Predictions of a model fitted to DFT for materials that may not exist

CaYCuS3 (space group P21/m) was studied in ML-r²SCAN+rVV10 (remark: without LO-TO splitting), where its ω_max(Γ) equals 315 cm^-1.

cubic AuCr5Se8 (space group F-43m) was studied in ML-r²SCAN (remark: without LO-TO splitting), where its ω_max(Γ) equals 273 cm^-1.